These calculated values have been blurred a little, so none is exact

β-Ga2O3, Fe on the Ga site paired with Li in place of one Ga atom / approximate HSE06 / pair binding energy at total charge -2: 0.11 eV
wurtzite AlN, single Zr atom replacing Al in the first coordination shell of interstitial H / approximate HSE06 / transition level above valence band (+2/0): 2.47 eV